Estimates, from a fitted model

Columns: ML-estimated band gap [electronvolts]; ML-estimated melting point [K]
EuY0.8La0.2CuSe3 1.7 1500
C16H22Cl6F2Ag2Sn 2.5 430
cadmium zinc gallium selenide Cd0.25Zn0.75Ga2Se4 2.4 1300
Bi2S0.04Se2.96 0.37 970
gallium magnesium zinc sulfide Ga2Mg0.1Zn0.9S4 3.6 1500
MgBiH6N2F5 4.6 700
Nd3SbS7 2.0 1500
Rb2VAg3Se4S 1.1 950